{"formula": "Sr2Hf3Ni2TeO13", "sg": "C2221", "xc": "ML-r²SCAN", "mean lattice thermal conductivity with one isotope of each element at 300 K by the Boltzmann equation in r2SCAN [W/(m K)]": 2.42}
{"formula": "orthorhombic barium metaniobate", "sg": "Pbam", "case": "Cr dopant on a Nb site (Cr_Nb)", "xc": "ML-r2SCAN with HSE06 band edges", "remark": "further charges may be stable", "transition level above valence band (+1/0) [eV]": 1.54}
{"formula": "amorphous Hf78Ti9Ta8B5 oxide", "xc": "ML-r²SCAN", "remark": "a learned potential made the glass", "static dielectric constant": 19.0}
{"formula": "tetragonal Ga2AgLiS4", "sg": "I-4", "xc": "ML-r²SCAN", "formation energy [eV per atom]": -0.90}
{"formula": "orthorhombic V12Ge3Se8S16 (001)", "sg": "Imm2", "xc": "ML-r2SCAN+rVV10", "surface energy [J/m²]": 0.44}
{"formula": "a-(GeO2)0.92(SiO2)0.08", "xc": "ML-r2SCAN with HSE06's shift", "remark": "a learned potential made the glass; this method failed a lab check", "estimated Tauc gap [eV]": 5.00}
{"formula": "Ge/In0.625Ga0.375As0.8125P0.1875, (001) orientation, at the in-plane lattice constant of AlP0.5Sb0.5", "xc": "ML-HSE06 + spin-orbit coupling", "remark": "this method failed a lab check", "hole barrier from the first layer into the second [eV]": 0.60}
{"formula": "tetragonal GeO2 (100) on cubic ZrO2 (110)", "xc": "ML-r2SCAN+rVV10 with HSE06 band edges", "valence offset (film less substrate) [eV]": -1.00}
{"formula": "V8ON4", "sg": "C2/m", "xc": "ML-r2SCAN+rVV10", "shear modulus [GPa]": 135}
{"formula": "tetragonal Y8GeSi7", "sg": "P4mm", "xc": "ML-GGA-PBEsol", "estimated band gap [eV]": 0.00}
{"formula": "LaGa6Pt4Xe", "sg": "P-1", "xc": "ML-r²SCAN", "estimated band gap [eV]": 0.00}
{"formula": "rhombohedral MnGeO4", "sg": "R-3", "xc": "ML-r²SCAN", "estimated band gap [eV]": 1.98}
{"formula": "rhombohedral Zn3Rh4Ni", "sg": "R-3m", "xc": "ML-r²SCAN", "shear modulus [GPa]": 84}
{"formula": "BaGa2O4", "sg": "C2", "xc": "ML-r²SCAN", "hole mass [m_e]": 6.3}
{"formula": "tetragonal InCoPd2", "sg": "I4/mmm", "case": "neutral vacant In site (Va_In), under indium-rich conditions", "xc": "ML-r²SCAN", "formation energy [eV]": 2.37}
{"formula": "cubic potassium fluoride", "sg": "Fm-3m", "xc": "ML-r²SCAN", "remark": "without LO-TO splitting", "highest zone-center phonon [cm⁻¹]": 180}